Learned estimates of DFT results for known or invented materials

We ran ML-r²SCAN on Ca3Cu3Zn [Cmcm] and found that its ħω_p is 3.72 eV. When ThInCu2Te6Pt9 [P63/mmc] is calculated with ML-r²SCAN, the ħω_p is 2.66 eV. We ran ML-r²SCAN on YZnGa3 [I-4m2] and found that its ħω_p is 4.33 eV. When Pd6ZnAg [P4/mmm] is calculated with ML-r²SCAN, the ħω_p is 5.89 eV.